Zn [I-43m], dilute Sn solute / ML-r2SCAN / solution enthalpy referenced to the pure solute element: 0.77 eV